ML estimates (not simulated directly).

Calculations on SrAlVTe5 (space group P21) with ML-HSE06 hybrid DFT yield a predicted Eg of 0.17 eV.